Crystal	Symmetry	Method	Bulk resistivity × electron mean free path [×10⁻¹⁶ Ω m²]
CaRu5Zn7	Imm2, no. 44	ML-r2SCAN	18.2
PdCu6Sb2	P-62m, no. 189	ML-r²SCAN+rVV10	15.1
Sr4CaLa2Au10	Pm	ML-r2SCAN	23.0
Cr5As6Ir2Rh5	P6_422, no. 181	ML-r2SCAN	34.6
Sc2MgPt3Si4	P-4m2, no. 115	ML-r2SCAN	16.3
HfVSi	P4/nmm, no. 129	ML-r2SCAN	16.3
ZrAg9	C2/m, no. 12	ML-r2SCAN	18.1
LaRu2AcAs	Cmcm, no. 63	ML-r2SCAN	28.0
Cr2WFe3	P4/mmm, no. 123	ML-r2SCAN	11.6
V6GaPd	Pm-3, no. 200	ML-r2SCAN	17.2
Ba5Au2Sn5	C2/m, no. 12	ML-r2SCAN	36.3
BiSbAs	P-1, no. 2	ML-r²SCAN+rVV10	73
LaIr2B2	Fddd, no. 70	ML-r2SCAN	16.8
Sr8S	Fd-3m, no. 227	ML-r2SCAN	48.5
Al18Zn5In4Ga3	P4/mmm, no. 123	ML-r2SCAN	11.5
CaZrPd2	P4/mmm, no. 123	ML-r2SCAN	12.7
Ag3Bi3MnS8	R-3m, no. 166	ML-r²SCAN+rVV10	72
AuSb3S3	P2_1/m, no. 11	ML-r²SCAN+rVV10	33.6
La2MgSb4Al3	P-4m2, no. 115	ML-r2SCAN	22.0
Mg3Pd3Al	R-3m, no. 166	ML-r2SCAN	12.5
Ca3Au4Pd4	Immm, no. 71	ML-r2SCAN	22.2
Ca2La2SnRh	Cm, no. 8	ML-r2SCAN	43.2
Ca6MgAg	I4/mmm, no. 139	ML-r2SCAN	15.3
AlRhPtCu	Pmmm, no. 47	ML-r2SCAN	9.9
Cu5Ni2Se7	C2	ML-r2SCAN	21.7
HfZr2SeO2	R3	ML-r2SCAN	131
Co2RuBe3	C2/m, no. 12	ML-r2SCAN	11.5
WNiLi	Cmcm	ML-r2SCAN	11.4
MgSc4Cu3Ni16	P2/c, no. 13	ML-r2SCAN	15.9
ZnTeSe4	P2/m	ML-r²SCAN+rVV10	76
Ra3MgNb2CuHg3	Pm, no. 6	ML-r2SCAN	35.4
SrCo2Al9	P6/mmm, no. 191	ML-r2SCAN	32.2